Surrogate-model predictions

TiAl(110)/Ba2SnO4(001) junction by ML-r²SCAN+rVV10 (remark: this method failed a lab check: work of separation) → work of separation 1.6 J/m²